Estimated by a model fitted to DFT

Ti_Mg bound to a nearest-neighbour Mg vacancy, q = -2 in rock-salt MgO was studied in ML-HSE06, where its migration enthalpy equals 2.53 eV.
Vacancy-assisted In on Zn sites (with V_Zn), q = -1 in ZnO (wurtzite) was studied in estimated r2SCAN, where its energy barrier for diffusion (excluding formation) equals 1.29 eV.